{"compound": "Ti2Co2Ir2CuAu", "space_group": "P-4m2, tetragonal", "method": "ML-r2SCAN", "Poisson ratio": 0.335}
{"compound": "YP3O9", "space_group": "P21/m, monoclinic", "method": "ML-r2SCAN", "Poisson ratio": 0.246}
{"compound": "Sr2CeBiO6", "space_group": "P21/c, monoclinic", "method": "ML-r2SCAN", "Poisson ratio": 0.312}
{"compound": "Eu2Rh2Sn", "space_group": "P42/mnm, tetragonal", "method": "ML-r2SCAN", "Poisson ratio": 0.339}
{"compound": "Ba10Ni4O3", "space_group": "I4/mmm", "method": "ML-r2SCAN+rVV10", "Poisson ratio": 0.303}
{"compound": "Ba2AgPt3Ga4", "space_group": "P-4m2, tetragonal", "method": "ML-r2SCAN", "Poisson ratio": 0.404}
{"compound": "BaGe2As2", "space_group": "Cmmm, orthorhombic", "method": "ML-r2SCAN+rVV10", "Poisson ratio": 0.255}
{"compound": "CaCr7Co14Ge7Pb5", "space_group": "Fmmm", "method": "ML-r2SCAN", "Poisson ratio": 0.274}
{"compound": "Ni3IrSe8", "space_group": "P-3m1, trigonal", "method": "ML-r2SCAN+rVV10", "Poisson ratio": 0.292}
{"compound": "Nb4VSi3", "space_group": "I4/mcm", "method": "ML-r2SCAN", "Poisson ratio": 0.254}
{"compound": "Ho2Al8Ge2Te9Se2", "space_group": "P-1, triclinic", "method": "ML-r2SCAN+rVV10", "Poisson ratio": 0.246}
{"compound": "TiGeRuO6", "space_group": "Pc, monoclinic", "method": "ML-r2SCAN", "Poisson ratio": 0.292}